HfPd2P (hafnium palladium phosphide) in I4/mmm was studied in ML-r²SCAN, where its absorptive part of the interband relative permittivity at 0.5 eV equals 20.

Within ML-r²SCAN, intermetallic BaAu2Ga2Al in P-3m1 is found to have an absorptive part of the interband relative permittivity at 0.5 eV of 33.

intermetallic Ir4AgZn5 in P4/mmm was studied in ML-r²SCAN, where its absorptive part of the interband relative permittivity at 0.5 eV equals 64.

intermetallic CaPd2Al3 in P4/mmm was studied in ML-r²SCAN, where its absorptive part of the interband relative permittivity at 0.5 eV equals 67.